Machine-learning estimates, not calculations

At the surrogate HSE06 level, Zn substituting for Ga in the first coordination shell of one Y atom in place of a host Ga atom in wurtzite GaN (space group P63mc) shows a binding energy in the neutral charge state of 0.12 eV.

According to ML-estimated HSE06, zinc at a carbon site beside silicon in place of one carbon atom in 4H-SiC has a binding energy (positive if they attract) (Si_C(0) + Zn_C(0) → Si_C–Zn_C(0)) of 0.85 eV.

At the surrogate HSE06 level, the nearest-neighbour configuration of Zn at a site normally held by Al and Co at an interstitial site in α-Al2O3 shows a binding energy (positive if they attract) (Zn_Al(-1) + Co_i(0) → Zn_Al–Co_i(-1)) of 0.44 eV.